Machine-learning estimates for known or invented materials.

We ran ML-r2SCAN on CaZr2Cu2Pd2Pt (P4/mmm) and found that its abs. cross section per particle volume (small sphere in water, 400–700 nm) is 17.9 μm²/μm³. We ran ML-r2SCAN on hexagonal Ni3VY6Te8 (P-6) and found that its abs. cross section per particle volume (small sphere in water, 400–700 nm) is 10.0 μm²/μm³. When rhombohedral AlGa2PdRh4 (R-3m) is calculated with ML-r2SCAN, the abs. cross section per particle volume (small sphere in water, 400–700 nm) is 15.8 μm²/μm³. We ran ML-r2SCAN on hexagonal Mg10B3Sn3 (P-62m) and found that its abs. cross section per particle volume (small sphere in water, 400–700 nm) is 10.6 μm²/μm³. We ran ML-r²SCAN+rVV10 on orthorhombic Li5MgNb2 (Cmcm) and found that its abs. cross section per particle volume (small sphere in water, 400–700 nm) is 21.9 μm²/μm³. We ran ML-r2SCAN on AlGa2Cu2Si3Ni4 (Cmcm) and found that its abs. cross section per particle volume (small sphere in water, 400–700 nm) is 15.7 μm²/μm³. We ran ML-r2SCAN on orthorhombic AgPd5La3 (Imma) and found that its abs. cross section per particle volume (small sphere in water, 400–700 nm) is 15.4 μm²/μm³. We ran ML-r2SCAN on YRhZn5 (C2) and found that its abs. cross section per particle volume (small sphere in water, 400–700 nm) is 16.8 μm²/μm³. We ran ML-r2SCAN on tetragonal Zn2PtV5 (P-4m2) and found that its abs. cross section per particle volume (small sphere in water, 400–700 nm) is 11.7 μm²/μm³. When YRh2Zn (Fm-3m) is calculated with ML-r2SCAN, the abs. cross section per particle volume (small sphere in water, 400–700 nm) is 19.1 μm²/μm³. When tetragonal Ag7Cu19Zn5Zr2 (P4mm) is calculated with ML-r2SCAN, the abs. cross section per particle volume (small sphere in water, 400–700 nm) is 18.6 μm²/μm³. We ran ML-r2SCAN on monoclinic Be2NiSi2 (C2/m) and found that its abs. cross section per particle volume (small sphere in water, 400–700 nm) is 10.8 μm²/μm³. When tetragonal Mg8Zn3Ge4Ir2Ru (I4/mmm) is calculated with ML-r2SCAN, the abs. cross section per particle volume (small sphere in water, 400–700 nm) is 14.4 μm²/μm³. When tetragonal Mn3Ni12Ta (P4/mmm) is calculated with ML-r2SCAN, the abs. cross section per particle volume (small sphere in water, 400–700 nm) is 10.1 μm²/μm³. When tetragonal CuPdGd (P4/nmm) is calculated with ML-r2SCAN, the abs. cross section per particle volume (small sphere in water, 400–700 nm) is 18.8 μm²/μm³. We ran ML-r2SCAN on tetragonal Y4Al16Ge8IrPd3 (P4/mmm) and found that its abs. cross section per particle volume (small sphere in water, 400–700 nm) is 12.1 μm²/μm³. We ran ML-r2SCAN on Pt3Ga2Bi (Cmcm) and found that its abs. cross section per particle volume (small sphere in water, 400–700 nm) is 18.6 μm²/μm³. When monoclinic AgCu3La3 (C2/m) is calculated with ML-r2SCAN, the abs. cross section per particle volume (small sphere in water, 400–700 nm) is 25.4 μm²/μm³. When half-Heusler PdTiSb is calculated with ML-r2SCAN, the abs. cross section per particle volume (small sphere in water, 400–700 nm) is 9.3 μm²/μm³. We ran ML-r2SCAN on ZrCrSb2 (I-4m2) and found that its abs. cross section per particle volume (small sphere in water, 400–700 nm) is 12.3 μm²/μm³. We ran ML-r2SCAN on trigonal Np2LaGe2 (P3m1) and found that its abs. cross section per particle volume (small sphere in water, 400–700 nm) is 14.2 μm²/μm³. We ran ML-r2SCAN on P5Rh2Ga (Pbam) and found that its abs. cross section per particle volume (small sphere in water, 400–700 nm) is 8.67 μm²/μm³. We ran ML-r2SCAN on tetragonal Al4Pd3RuLa2 (P-4m2) and found that its abs. cross section per particle volume (small sphere in water, 400–700 nm) is 22.5 μm²/μm³. We ran ML-r2SCAN on PtZr2N2 (P-3m1) and found that its abs. cross section per particle volume (small sphere in water, 400–700 nm) is 20.7 μm²/μm³. We ran ML-r2SCAN on Sc6La2Ge (Immm) and found that its abs. cross section per particle volume (small sphere in water, 400–700 nm) is 18.9 μm²/μm³. We ran ML-r2SCAN on trigonal Rh2LaAs2 (P-3m1) and found that its abs. cross section per particle volume (small sphere in water, 400–700 nm) is 17.0 μm²/μm³. We ran ML-r2SCAN on orthorhombic Al2ScTm2Y15B3 (Pmm2) and found that its abs. cross section per particle volume (small sphere in water, 400–700 nm) is 20.0 μm²/μm³. When tetragonal AgIn6Mg4Ce2Ba5 (P4/mmm) is calculated with ML-r2SCAN, the abs. cross section per particle volume (small sphere in water, 400–700 nm) is 21.4 μm²/μm³. We ran ML-r2SCAN on Mg3ZrIr4 (R-3m) and found that its abs. cross section per particle volume (small sphere in water, 400–700 nm) is 16.5 μm²/μm³. When monoclinic Ga4LaGe2 (P2_1/m) is calculated with ML-r2SCAN, the abs. cross section per particle volume (small sphere in water, 400–700 nm) is 9.9 μm²/μm³. We ran ML-r2SCAN on Sr2AgSn3 (Cm) and found that its abs. cross section per particle volume (small sphere in water, 400–700 nm) is 14.3 μm²/μm³. We ran ML-r2SCAN on Sc2IrPdGa4 (Amm2) and found that its abs. cross section per particle volume (small sphere in water, 400–700 nm) is 16.6 μm²/μm³.